Estimates, from a fitted model

NdMg2V3O11 — ML-estimated highest phonon frequency: 120 meV

By comparison, the ML-estimated incompressibility of ZrMoInC is 158 GPa.